Predictions of a model fitted to DFT for possibly hypothetical materials (not simulated directly)

According to ML-r²SCAN+rVV10, orthorhombic C₅H₈O₅Cd (Pna2₁, No. 33) has a distance to the next conduction band of 0.0 eV.
According to ML-r2SCAN, BaSr3La2PtO12 (P-1) has a distance to the next conduction band of 0.1 eV.
According to ML-r2SCAN, monoclinic Ba₂Cl₂MgO₂ (C2/m, No. 12) has a distance to the next conduction band of 0.7 eV.
According to ML-r2SCAN, triclinic H₁₅La₃OsRh₂ (P1̄, No. 2) has a distance to the next conduction band of 0.4 eV.
According to ML-r²SCAN+rVV10, rhombohedral Ba₂ClP (R3̄m, No. 166) has a distance to the next conduction band of 1.9 eV.
According to ML-r2SCAN, monoclinic AuBe₃C₅N₁₃Sn₆ (Pc, No. 7) has a distance to the next conduction band of 0.2 eV.
At the ML-r2SCAN level, K2La2O(AcO3)2 (P21/c) shows a distance to the next conduction band of 0.4 eV.
According to ML-r²SCAN+rVV10, LaAg3S3 (R-3) has a distance to the next conduction band of 0.9 eV.